# Output of a DFT surrogate for real and hypothetical materials (not calculations)

At the ML-r²SCAN level, CuGa2Se4 [P-42m] shows a formation energy of -0.53 eV/atom. At the ML-r2SCAN+rVV10 level, LiPSSi [Pca21, orthorhombic] (temperature: 300) shows a mean lattice thermal conductivity with one isotope of each element at 300 K by the Boltzmann equation in r2SCAN of 13.0 W/(m K). According to ML-r2SCAN+rVV10 with HSE06 band edges, As vacancy in ZnInAsSe [R3m] (in the growth that favours it most) (remark: further charges may be stable) has a formation energy with Fermi level in mid gap of 1.88 eV. At the ML-HSE level, Ga2Hg6Na9Pa3S21 [C2/m, monoclinic] shows an estimated band gap of 2.68 eV.